Surrogate-model predictions

At the estimated HSE06 level, the Zn_C-Ge_C complex in 4H-carborundum (P6_3mc) shows a complex binding energy (energy cost of separating the pair) for (Ge_C–Zn_C)⁻¹ from Ge_C⁰ + Zn_C⁻¹ of 0.16 eV. At the ML-estimated HSE06 level, the K_i-H_i complex in monoclinic hafnium(IV) oxide (P2_1/c) shows a complex binding energy (energy cost of separating the pair) for Fermi level at the host's own trapped hole's level of -0.07 eV. According to ML-predicted HSE06, the F_O-B_Ge complex in rutile germanium(IV) oxide (P4_2/mnm) has a complex binding energy (energy cost of separating the pair) for (B_Ge–F_O)⁺¹ from B_Ge⁰ + F_O⁺¹ of 0.67 eV. According to surrogate HSE06, the H_i-Cd_Si complex in elemental silicon has a complex binding energy (energy cost of separating the pair) for (Cd_Si–H_i)⁰ from Cd_Si⁻¹ + H_i⁺¹ of 1.37 eV. According to ML-HSE06, the W_Zr-Ta_Zr complex in m-zirconium(IV) oxide has a complex binding energy (energy cost of separating the pair) for (Ta_Zr–W_Zr)⁻¹ from Ta_Zr⁰ + W_Zr⁻¹ of 0.15 eV. At the ML-HSE06 level, the Sn_C-Si_C complex in carbon (Fd-3m) shows a complex binding energy (energy cost of separating the pair) for (Si_C–Sn_C)⁺¹ from Si_C⁰ + Sn_C⁰ + h⁺ of -2 eV. At the ML-predicted HSE06 level, the Vac_As-N_As complex in aluminium arsenide shows a complex binding energy (energy cost of separating the pair) for neutral pair from neutral constituents of 0.33 eV. According to ML-HSE06, the N_O-Mo_Si complex in hafnon (hafnium(IV) silicate) has a complex binding energy (energy cost of separating the pair) for (Mo_Si–N_O)⁺³ from Mo_Si⁺² + N_O⁺¹ of -0.25 eV.